{"compound": "Mg₀.₉P₀.₁O₁.₁₅/4H-SiC insulator-semiconductor interface", "method": "ML-r2SCAN with hybrid band edges", "remark": "a learned potential made the glass; this method failed a lab check", "electron barrier from 4H-SiC into Mg₀.₉P₀.₁O₁.₁₅ [eV]": 0.38}
{"compound": "LaIr₅ contact to In₂AsP(001)", "method": "ML-r²SCAN", "interfacial energy [J/m2]": -0.67}
{"compound": "Al₀.₆₂₅Ga₀.₃₇₅As₀.₁₈₇₅Sb₀.₈₁₂₅/InAlSb (In content 56.25%) on a (001) InSb substrate", "method": "ML-HSE06 + SOC", "remark": "this method failed a lab check", "electron barrier from Al₀.₆₂₅Ga₀.₃₇₅As₀.₁₈₇₅Sb₀.₈₁₂₅ into In₀.₅₆₂₅Al₀.₄₃₇₅Sb [eV]": 0.15}
{"compound": "Ga₂Bi₃Sb₄Pt₃Au₂", "space_group": "P6̄m2", "method": "ML-r2SCAN+rVV10", "estimated energy gap [eV]": 0.00}
{"compound": "barium lanthanum yttrium carbide (Ba₃La₈YC₈)", "space_group": "I4/mmm", "method": "ML-r²SCAN", "G-modulus [GPa]": 20.9}
{"compound": "Sr2CoPtO6", "space_group": "P-1", "method": "ML-HSE06", "estimated energy gap [eV]": 0.27}
{"compound": "Ta", "space_group": "Im-3m", "system": "dilute Au solute", "method": "ML-r²SCAN", "solution energy referenced to the solute's elemental chemical potential [eV]": -0.37}
{"compound": "thorium zirconium oxide (ThZrO₄)", "space_group": "I4₁/amd", "method": "ML-r²SCAN", "r2SCAN-calculated ε_inf": 4.33}